Estimates, from a fitted model

# ML-estimated energy gap [eV]; ML-estimated θ_D [K]
Be9K13GeHO18, 4.7, 396
GaO2Tl, 3.2, 242
NaTlS4O14, 3.5, 265
Cu2MgSe4Sn, 1.2, 238
Ga3SiK3Te8, 1.5, 149
Y0.99Na0.01PO4, 8.6, 563
O12Pb3SiTe2, 3.2, 301
CsAl0.75In0.25S2, 3.8, 180
CeNaGeSe4 (P21, #4), 2.0, 193
lead(IV) sulfide (PbS2), 1.1, 206
Rb2La2Sb2S9, 2.3, 205
Sr0.3Be1.7PN3, 5.1, 894
Al0.7B0.3P, 2.2, 590
Ba3Sc2P4O16, 5.8, 418
ZnNaPS4, 3.4, 258
AgFe(SO4)2, 2.2, 377
Na1.37Sb2Sr1.63Zn, 0.8, 223
TiGd4Te4Se4, 0.08, 206
Ta1.8Mo0.2AlS3, 0.78, 320
Rb2Hg2PtCl8, 2.8, 130
HgAl2O4, 3.6, 406
Ba1.97Sr0.03NdNbO6, 3.9, 367
FeSrOF, 1.7, 344
P63/mmc BAs0.25N0.75, 3.2, 612
AgAlSe1.96Te0.04, 2.6, 210
Ba1.92Sn0.08As2Se5, 1.4, 181
P63/m La3Mo(ClO2)3, 3.4, 329
Mn3Fe0.5Cu0.5O7, 1.3, 527
Be2EuAs2, 1.0, 353
SiBiTeS2, 0.77, 193
CsY0.25Gd0.75HgSe3, 2.4, 150
Cu3PS0.6Te3.4, 0.78, 226